Estimates for ideal, clean interfaces

tetragonal W₂B(211)/orthorhombic Sn₂S₃(001) junction / ML-estimated r²SCAN+rVV10 (remark: this method failed a lab check: work of separation) / W_sep 1.99 J/m²
hexagonal TaB₂(0001)/C15 NdMg₂(111) junction / ML-estimated r²SCAN+rVV10 / W_sep 3.74 J/m²
orthorhombic PbO(100)/rhombohedral Ba₂PCl(0001) junction / ML-estimated r²SCAN+rVV10 / W_sep 0.18 J/m²
orthorhombic NiSi(111)/cubic La(110) junction / ML-estimated r²SCAN+rVV10 / W_sep 2.92 J/m²
Mn5Si3-type Y₅Si₃(101̄0)/cubic CoSi(100) junction / ML-estimated r²SCAN+rVV10 / W_sep 3.03 J/m²
R-3c LaCuO3(01-12) on Pnnm InS(100) / ML-estimated r²SCAN+rVV10 (remark: this method failed a lab check: work of separation) / W_sep 1.25 J/m²
Zr(0001)/Ca-ended CaSnO₃(010) interface / ML-estimated r²SCAN+rVV10 (remark: this method failed a lab check: a work of adhesion's change between two substrates) / W_sep 1.99 J/m²
orthorhombic CrB(010)/spinel MgSc₂S₄(100) junction / ML-estimated r²SCAN+rVV10 (remark: this method failed a lab check: work of separation) / W_sep 1.43 J/m²
rhombohedral Sb(0001)/cubic InAs(111)A junction / ML-estimated r²SCAN+rVV10 (remark: this method failed a lab check: work of separation) / W_sep 0.45 J/m²
cubic YB₁₂(111)/kagome CoSn(202̄1) junction / ML-estimated r²SCAN+rVV10 / W_sep 3.43 J/m²
cubic Si(110)/cubic Xe(110) junction / ML-estimated r²SCAN+rVV10 / W_sep 0.17 J/m²
orthorhombic MgTe₂O₅(001)/cubic BaF₂(111) junction / ML-estimated r²SCAN+rVV10 / W_sep 0.21 J/m²
cubic V₃Si(110)/rock-salt NaH(100) junction / ML-estimated r²SCAN+rVV10 (remark: this method failed a lab check: work of separation) / W_sep 1.07 J/m²
bcc Ra(110)/orthorhombic Y₄C₅(010) junction / ML-estimated r²SCAN+rVV10 / W_sep 1.32 J/m²
Fm-3m TiN(100) on Cmmm Ta5B6(111) / ML-estimated r²SCAN+rVV10 / W_sep 2 J/m²
Pm-3m FeCo(110) on I4mm BaSrTi2O6(100) [perovskite (110)] / ML-estimated r²SCAN+rVV10 (remark: this method failed a lab check: work of separation) / W_sep 1.52 J/m²
tetragonal NbP(101)/cubic Fe(111) junction / ML-estimated r²SCAN+rVV10 / W_sep 3.99 J/m²
monoclinic PbTi₃O₇(001)/rhombohedral AgInO₂(112̄0) junction / ML-estimated r²SCAN+rVV10 / W_sep 1.05 J/m²
hexagonal Nb₂AlC(0001)/α-MoB(001) junction / ML-estimated r²SCAN+rVV10 / W_sep 5.7 J/m²
hexagonal Zr(0001)/cubic NiMnSb(111) junction / ML-estimated r²SCAN+rVV10 / W_sep 3.36 J/m²
tetragonal Mo₃B₂(100)/hexagonal CrSi₂(101̄0) junction / ML-estimated r²SCAN+rVV10 (remark: this method failed a lab check: work of separation) / W_sep 5.58 J/m²
tetragonal V₈N(100)/rock-salt LiI(100) junction / ML-estimated r²SCAN+rVV10 (remark: this method failed a lab check: work of separation) / W_sep 1.03 J/m²
P63/mmc Mg(10-10) on Pnma BaCl2(001) / ML-estimated r²SCAN+rVV10 (remark: this method failed a lab check: work of separation) / W_sep 0.34 J/m²
orthorhombic PtGe(001)/rhombohedral CaPtF₆(112̄0) junction / ML-estimated r²SCAN+rVV10 (remark: this method failed a lab check: work of separation) / W_sep 0.94 J/m²
hexagonal Ta₂GaC(0001)/trigonal Ti₃O(0001) junction / ML-estimated r²SCAN+rVV10 / W_sep 5.42 J/m²
cubic ScNiSb(110)/monoclinic MgWO₄(110) junction / ML-estimated r²SCAN+rVV10 / W_sep 1.02 J/m²
fcc Cu(111)/rock-salt HgPo(110) junction / ML-estimated r²SCAN+rVV10 / W_sep 1.85 J/m²
fcc Ag(111)/cubic Ge(111) junction / ML-estimated r²SCAN+rVV10 (remark: this method failed a lab check: work of separation) / W_sep 1.92 J/m²
Ca(111)/MgSiN₂(100) interface / ML-estimated r²SCAN+rVV10 (remark: this method failed its lab check) / W_sep 1.98 J/m²
P-3m1 Ag2BaS2(0001) on R-3m B(10-11) / ML-estimated r²SCAN+rVV10 / W_sep 1.7 J/m²
I41/amd Mo2N(001) on P63/mmc C(0001) / ML-estimated r²SCAN+rVV10 / W_sep 0.75 J/m²
Fd-3m LuRh2(111) on P63/mmc WSe2(0001) / ML-estimated r²SCAN+rVV10 (remark: this method failed a lab check: work of separation) / W_sep 1.12 J/m²